# Learned estimates of DFT results for possibly hypothetical materials (not calculations)

ML-r2SCAN+rVV10 with HSE06 band edges run on cubic C (111) with a tetragonal Sr2Nb5O9 (001) overlayer (remark: this method failed a lab check) finished: electron barrier height = 4.0 eV
ML-r2SCAN+rVV10 with HSE06 band edges run on vacancy-ordered double perovskite Cs2ZrCl6 (110) with a rhombohedral Ti5Al2C3 (0001) overlayer (remark: this method failed a lab check) finished: electron barrier height = 0.5 eV
ML-r2SCAN+rVV10 with HSE06 band edges run on rhombohedral Ga2O3 (0001) with a tetragonal CoPt (100) overlayer (remark: this method failed a lab check) finished: electron barrier height = 1.3 eV
ML-r2SCAN+rVV10 with HSE06 band edges run on hexagonal BeO (10-10) with a hexagonal Pd2Si (10-10) overlayer (remark: this method failed a lab check) finished: electron barrier height = 5.2 eV
ML-r2SCAN+rVV10 with HSE06 band edges run on hexagonal AlN (11-20) with a C15 LuIr2 (100) overlayer (remark: this method failed a lab check) finished: electron barrier height = 3.0 eV
ML-r2SCAN+rVV10 with HSE06 band edges run on orthorhombic Zn2SnO4 (001) [spinel (100)] with a trigonal Ti3O (10-11) overlayer (remark: this method failed a lab check) finished: electron barrier height = -0.2 eV
ML-r2SCAN+rVV10 with HSE06 band edges run on Pm-3m MgPd(100) on Fd-3m Y2Ti2O7(110) (remark: this method failed a lab check) finished: electron barrier height = 0.6 eV
ML-r2SCAN+rVV10 with HSE06 band edges run on orthorhombic Sr3P4 (010) with a L12 NbRh3 (110) overlayer (remark: this method failed a lab check) finished: electron barrier height = 0.6 eV
ML-r2SCAN+rVV10 with HSE06 band edges run on orthorhombic Sr2SnS4 (100) with a fcc Al (110) overlayer, fit 2 (remark: this method failed a lab check) finished: electron barrier height = 0.7 eV
ML-r2SCAN+rVV10 with HSE06 band edges run on orthorhombic In4Te3 (010) with a B2 TiRe (100) overlayer (remark: this method failed a lab check) finished: electron barrier height = 0.2 eV
ML-r2SCAN+rVV10 with HSE06 band edges run on orthorhombic Ag2BaSnS4 (001) with a cubic YPt3 (110) overlayer (remark: this method failed a lab check) finished: electron barrier height = 1.0 eV
ML-r2SCAN+rVV10 with HSE06 band edges run on trigonal TiS2 (0001) with an orthorhombic Ag3Sn (001) overlayer (remark: this method failed a lab check) finished: electron barrier height = 0.2 eV
ML-r2SCAN+rVV10 with HSE06 band edges run on tetragonal Sr3SiO5 (100) with a fcc Al (111) overlayer (remark: this method failed a lab check) finished: electron barrier height = 2.6 eV
ML-r2SCAN+rVV10 with HSE06 band edges run on cubic RbH (100) with a trigonal ZrTe2 (0001) overlayer (remark: this method failed a lab check) finished: electron barrier height = 3.5 eV
ML-r2SCAN+rVV10 with HSE06 band edges run on 2H-AgAlO2 (10-10) with a bcc Na (100) overlayer (remark: this method failed a lab check) finished: electron barrier height = 0.5 eV
ML-r2SCAN+rVV10 with HSE06 band edges run on P4/mmm SrNb4O6(001) on Cmc21 Al4CO4(110) (remark: this method failed a lab check) finished: electron barrier height = 2.0 eV
ML-r2SCAN+rVV10 with HSE06 band edges run on Fm-3m Co2FeAl(110) on P42/nmc ZrO2(101) (remark: this method failed a lab check) finished: electron barrier height = 1.9 eV
ML-r2SCAN+rVV10 with HSE06 band edges run on cubic Sc2O3 (100) with a L12 ScRh3 (100) overlayer (remark: this method failed a lab check) finished: electron barrier height = 1.7 eV
ML-r2SCAN+rVV10 with HSE06 band edges run on rhombohedral NaInSe2 (11-20) with a fcc Au (100) overlayer (remark: this method failed a lab check) finished: electron barrier height = 0.3 eV
ML-r2SCAN+rVV10 with HSE06 band edges run on chalcopyrite AgInTe2 (001) with a cubic ScAs (100) overlayer (remark: this method failed a lab check) finished: electron barrier height = 0.4 eV
ML-r2SCAN+rVV10 with HSE06 band edges run on cubic BP (110) with a fcc Rh (110) overlayer (remark: this method failed a lab check) finished: electron barrier height = 1.3 eV
ML-r2SCAN+rVV10 with HSE06 band edges run on tetragonal BaZrN2 (001) with a monoclinic TaTe2 (20-1) overlayer (remark: this method failed a lab check) finished: electron barrier height = 1.5 eV
ML-r2SCAN+rVV10 with HSE06 band edges run on Fm-3m ThSe(100) on F-43m BP(110) (remark: this method failed a lab check) finished: electron barrier height = 1.4 eV
ML-r2SCAN+rVV10 with HSE06 band edges run on Fm-3m Al(100) on Pm-3m CsCl(110) (remark: this method failed a lab check) finished: electron barrier height = 3.1 eV